Output of a DFT surrogate for known or invented materials.

Hf2CaBaB4O12 (R-3, no. 148), (0001) facet, from the bulk band edges
functional: ML-DFT (r2SCAN)
VBM depth below vacuum: 4.9 eV

Ag2Tb2Na2Se5 (Pmn21, no. 31)
functional: ML-DFT (r2SCAN)
ion-clamped dielectric constant: 6.5

Zr4C2SbS (P-6m2, no. 187), diffusion of interstitial zirconium, path: the easiest
functional: ML-r2SCAN+rVV10 on a learned potential's paths
migration barrier: 1.3 eV

AlICl6 (P21, no. 4), substitutional oxygen on the chlorine site (OCl)
functional: ML-hybrid DFT (HSE06)
remark: further charges may be stable
transition level ε(+1/0) measured from the VBM: 0.7 eV

Y3Hf3Al4Sb3Ir5 (I-42m, no. 121), diffusion of interstitial iridium, path: the easiest
functional: ML-r2SCAN on a learned potential's paths
migration barrier: 1.2 eV

BiCs2F2 (I4/mmm, no. 139), (102) facet
functional: ML-r2SCAN+rVV10
γ_surf: 0.3 J m⁻²

YBa2FeTi2(PO4)6 (R3)
functional: ML-r2SCAN+U
formation enthalpy: -3.0 eV/atom

CaAl2 contact on AlGaN2(10-10)
functional: ML-r2SCAN with HSE06 band edges
remark: this method failed a lab check
n-type barrier height: 1.7 eV

LaY6Th2In4As2 (I4/mmm), (110) surface
functional: ML-DFT (r2SCAN)
electron work function: 3.3 eV

VNb2AlNa2O10 (I4/m, no. 87)
functional: ML-DFT (r2SCAN)
ion-clamped dielectric constant: 4.2

ZnTe/MgSeTe (Te fraction 0.625) heterojunction grown on InP(001)
functional: ML-HSE06 + spin-orbit coupling
remark: this method failed a lab check
valence band offset Ev(ZnTe) − Ev(MgSe0.375Te0.625): 0.8 eV

Cr3Zr (R-3m, no. 166), (0001) facet
functional: ML-RPBE
RPBE ΔE_ads(*N): -2.0 eV

Al23Ta7.2Ti5.8O64 glass
functional: ML-DFT (r2SCAN)
remark: a learned potential made the glass
static dielectric constant: 13

Si–La–Zr–O–N glass (27.1 at.% Si, 8.8 at.% La, 4 at.% Zr, 30.1 at.% O and 30.1 at.% N)
functional: ML-r2SCAN with HSE06's shift
remark: a learned potential made the glass; this method failed a lab check
estimated Tauc optical gap: 3.9 eV

Pb2Si3O8 (C2/m, no. 12)
functional: ML-r2SCANh
ε(0): 14

CuPd(110) bonded to WO3(001)
functional: ML-r2SCAN+rVV10
remark: this method failed a lab check
interface separation energy: 0.7 J m⁻²

Ca2KRbSb2 (P4mm, no. 99)
functional: ML-r2SCAN+rVV10
formation enthalpy: -1.0 eV/atom

Pt4Cu (I4/m, no. 87), (100) facet
functional: ML-DFT (r2SCAN)
γ_surf: 2.0 J m⁻²

Au(111) on KBr(110) (rock salt structure)
functional: ML-r2SCAN+rVV10 with HSE06 band edges
n-type barrier height: 3.1 eV

InGaAs (In fraction 0.25)/HgZnS (Hg fraction 0.125) heterojunction grown on ZnSe(001)
functional: ML-HSE06 + spin-orbit coupling
remark: this method failed a lab check
conduction band offset Ec(Hg0.125Zn0.875S) − Ec(In0.25Ga0.75As): 0.2 eV

Cu, dilute Mo impurity
functional: ML-DFT (r2SCAN)
solution energy relative to the elemental solute: 2.0 eV

Al29.5Sc6.7Si3.1O60.6 glass
functional: ML-DFT (r2SCAN)
remark: a learned potential made the glass
estimated energy gap including band tails: 4.2 eV

GeAsSeS glass (atomic ratio Ge:As:Se:S = 11:55:12:22)
functional: ML-r2SCAN+D3
remark: a learned potential made the glass
ΔE_form: 0.0 eV/atom

InBa3Se4Br (I4/mcm, no. 140), substitutional praseodymium on the barium site (PrBa), growth conditions most conducive to defect formation
functional: ML-r2SCAN+rVV10 with HSE06 band edges
remark: further charges may be stable
defect formation energy with EF halfway between the VBM and CBM: 0.5 eV

HfGa3 contact on O-terminated diamond(001)
functional: ML-DFT (r2SCAN)
energy per unit interface area: -3.5 J m⁻²

ThTiO4 (Cmmm, no. 65)
functional: ML-r2SCANh
remark: without LO-TO splitting
ω_max(Γ): 752 cm-1

Sr4GeTe2 (I-42d, no. 122)
functional: ML-DFT (r2SCAN)
hole effective mass mp*: 0.9 m0

PrSc2Rh2 (I4/mmm)
functional: ML-DFT (r2SCAN)
room-temperature resistivity: 31 micro-ohm cm

MoGaCuO5 (Pbca, no. 61)
functional: ML-DFT (r2SCAN)
electron band mass: 4 m0

Ti14.5Al12.8Si8.2O64.5 glass
functional: ML-r2SCAN+rVV10
remark: a learned potential made the glass
per-atom formation energy: -3.2 eV/atom

Sr6Bi2Ga12O27 (R3)
functional: ML-DFT (r2SCAN)
hole effective mass mp*: 10 m0

SnBeAs2 (I-42d, no. 122), substitutional aluminum on the beryllium site (AlBe)
functional: ML-DD-RSH-CAM
remark: further charges may be stable
acceptor ionization energy (0/-1): 1.6 eV